According to ML-r2SCAN meta-GGA, a dilute Co dopant in body-centered cubic elemental tantalum has a heat of solution from its element of 0.29 eV. At the ML-r2SCAN meta-GGA level, Sb3Pt on amorphous HfSiO4 (remark: a learned potential made the glass; this method failed a lab check) shows an effective work function of 4.80 eV. According to ML-HSE06 hybrid DFT, the (201) surface of Ti2SeO3 [C2/m] (from the bulk band edges) has an ionization potential of 6.43 eV. According to ML-r2SCAN+rVV10, PSiOxNy glass (P:Si = 75:25, O:N = 45:55) (remark: a learned potential made the glass) has a density of 2.89 g/cm³.